Estimated by a model fitted to DFT

crystal	case	method	remark	result
monoclinic gallium sesquioxide	nearest-neighbor Nb$_{\mathrm{Ga}}$–Zr$_{\mathrm{Ga}}$ pair	ML-HSE	-	binding energy (positive if they attract) (Nb_Ga(+1) + Zr_Ga(+1) → Nb_Ga–Zr_Ga(+2)) -0.27 eV
diamond-cubic carbon	diffusion of interstitial As, +1 charge state	ML-estimated HSE	-	migration barrier 4.57 eV
anatase titanium(IV) oxide	nearest-neighbor Li$_{\mathrm{Ti}}$–Li$_{\mathrm{i}}$ pair	estimated HSE	-	binding energy (positive if they attract) (Li_Ti(0) + Li_i(+1) → Li_Ti–Li_i(+1)) 0.5 eV
zinc-blende gallium monoarsenide	nearest-neighbor C$_{\mathrm{Ga}}$–F$_{\mathrm{As}}$ pair	ML-predicted HSE	shallow levels aren't counted	transition level above valence band (+1/0) 0.98 eV